Formula & Method & GB segregation free energy [eV] \\
\hline
Pb solute in Au at 850 K & ML-r²SCAN & -0.4 \\